Estimated by a model fitted to DFT

surrogate r2SCAN+rVV10 gives Pm-3m Ti3AlC(110) on P-3m1 Ba3MgNb2O9(11-20) (remark: this method failed a lab check: work of separation) a work of separation of 2.4 J/m².

surrogate r2SCAN+rVV10 gives the orthorhombic SrRuO3(100)/hexagonal Nd(0001) interface a work of separation of 3.68 J/m².

surrogate r2SCAN+rVV10 predicts that the hexagonal WC(10-10)/hexagonal MoN(10-10) interface has a work of separation of 4.26 J/m².

surrogate r2SCAN+rVV10 predicts that the tetragonal NbP(001)/cubic Ge(111) interface (remark: this method failed a lab check: work of separation) has a work of separation of 2.98 J/m².

surrogate r2SCAN+rVV10 predicts that the cubic GaN(100)/tetragonal PbBrF(001) interface has a work of separation of 0.31 J/m².

surrogate r2SCAN+rVV10 predicts that the cubic Rb2Se(110)/orthorhombic Sb2S3(100) interface has a work of separation of 0.49 J/m².

surrogate r2SCAN+rVV10 gives P42/mnm RuO2(100) on I41/amd Mo2N(101) a work of separation of 5.1 J/m².

surrogate r2SCAN+rVV10 gives Imm2 Cu2GeTe3(121) on Ibam SiS2(100) (remark: this method failed a lab check: work of separation) a work of separation of 0.17 J/m².

surrogate r2SCAN+rVV10 predicts that R-3c Ti2O3(0001) on Fm-3m Au(111) has a work of separation of 2.32 J/m².

surrogate r2SCAN+rVV10 gives an Os(0001) coating on BaF2(110) (fluorite type) (remark: this method failed a lab check: a work of adhesion's change between two substrates) a work of separation of 0.48 J/m².

surrogate r2SCAN+rVV10 predicts that the hexagonal LaCu2(10-10)/orthorhombic RbO(001) interface (remark: this method failed a lab check: work of separation) has a work of separation of 0.45 J/m².

surrogate r2SCAN+rVV10 predicts that C2/m Ga2O3(100) on C2/m AlNbO4(001) has a work of separation of 0.82 J/m².

surrogate r2SCAN+rVV10 gives the cubic FeRh(100)/tetragonal Zr2Ni(211) interface a work of separation of 4.08 J/m².

surrogate r2SCAN+rVV10 predicts that Fm-3m HfO2(111) on Pm-3m CsBr(110) has a work of separation of 0.39 J/m².

surrogate r2SCAN+rVV10 gives the tetragonal YB4(110)/tetragonal Sn(110) interface a work of separation of 2.46 J/m².

surrogate r2SCAN+rVV10 gives Im-3m Nb(110) on C2/m Ni3Sn4(100) a work of separation of 3.37 J/m².